Estimates for ideal, clean interfaces

Within ML-estimated r2SCAN+rVV10, Pnma NiSi(001) on I-4 ZnGa2S4(100) (remark: this method failed a lab check: work of separation) is found to have a work of separation per unit area of 1.16 J m⁻².
Within ML-estimated r2SCAN+rVV10, Nb(100)/CaP(10-10) (remark: this method failed a lab check: work of separation) is found to have a work of separation per unit area of 2.39 J m⁻².
YPt3(110)/BiInO3(100) was studied in ML-estimated r2SCAN+rVV10 (remark: this method failed a lab check: work of separation), where its work of separation per unit area equals 2.3 J m⁻².
Within ML-estimated r2SCAN+rVV10, CuS2(100)/monoclinic Al2O3(100) (remark: this method failed a lab check: work of separation) is found to have a work of separation per unit area of 0.39 J m⁻².
ZnGeP2(110)/LuNiSb(110) was studied in ML-estimated r2SCAN+rVV10, where its work of separation per unit area equals 1.75 J m⁻².
Within ML-estimated r2SCAN+rVV10, Pnma SrZrO3(101) on Pnma SrHfO3(010) is found to have a work of separation per unit area of 2.97 J m⁻².
Within ML-estimated r2SCAN+rVV10, MoN(10-11)/Ag3Sn(100) is found to have a work of separation per unit area of 2.07 J m⁻².
Co2MnSi(211)/tetragonal YSi2(103) was studied in ML-estimated r2SCAN+rVV10, where its work of separation per unit area equals 3.04 J m⁻².